Estimates for ideal, clean interfaces

P6/mmm HfB2(0001) on R-3m Bi(0001) | ML-estimated r²SCAN+rVV10 | W_sep: 1.78 J m⁻²